Estimated by a model fitted to DFT

1. aluminum arsenide (AlAs), As-vacancy-assisted migration of As-site N, neutral charge state: ML-estimated DFT (r2SCAN) migration barrier 2.57 eV
2. orthorhombic nickel monosilicide (Pnma, orthorhombic), Ni-vacancy-assisted migration of Ni-site Y: ML-DFT (r2SCAN) migration barrier 2.57 eV
3. Sc2O3 (Ia-3), As migration by the vacancy mechanism, bixbyite, on O's site, paired with a vacancy of O, charge +1: surrogate DFT (r2SCAN) migration barrier 2.4 eV
4. ZnTe (F-43m), P migration by the interstitial mechanism, zinc-blende, charge +3: ML-predicted DFT (r2SCAN) migration barrier 1.11 eV
5. monoclinic hafnium oxide (P21/c, monoclinic), Sr diffusing interstitially, 2+ charge state: ML-predicted DFT (r2SCAN) migration barrier 2.35 eV
6. cadmium telluride (CdTe), P diffusing interstitially, neutral charge state: surrogate DFT (r2SCAN) migration barrier 0.57 eV
7. Cu2O (Pn-3m), Sn migration by the interstitial mechanism, cuprite, charge +4: ML-estimated DFT (r2SCAN) migration barrier 1.04 eV
8. corundum alumina (R-3c, rhombohedral), Ni diffusing interstitially, 1+ charge state: ML-estimated DFT (r2SCAN) migration barrier 2.09 eV
9. gallium nitride (GaN), As diffusing interstitially, 5+ charge state: ML-predicted DFT (r2SCAN) migration barrier 1.99 eV
10. zinc selenide (ZnSe), P diffusing interstitially, 5+ charge state: ML-predicted DFT (r2SCAN) migration barrier 2.22 eV
11. molybdenum (Mo), Mo-vacancy-assisted migration of Mo-site N: ML-predicted DFT (r2SCAN) migration barrier 1.48 eV
12. rutile titanium dioxide (P42/mnm, tetragonal), Ti-vacancy-assisted migration of Ti-site Y, 5- charge state: ML-predicted DFT (r2SCAN) migration barrier 1.96 eV
13. rhombohedral lithium tantalate (R3c, rhombohedral), Si diffusing interstitially, neutral charge state: ML-predicted hybrid DFT (HSE06) migration barrier 0.94 eV
14. β-silicon nitride (P63/m, hexagonal), Hf diffusing interstitially, neutral charge state: estimated hybrid DFT (HSE06) migration barrier 0.65 eV
15. monoclinic zirconia (P21/c, monoclinic), O-vacancy-assisted migration of O-site As, 1- charge state: estimated DFT (r2SCAN) migration barrier 2.97 eV
16. rhombohedral lanthanum aluminate (R-3c, rhombohedral), Pd diffusing interstitially, 2+ charge state: ML-hybrid DFT (HSE06) migration barrier 2.19 eV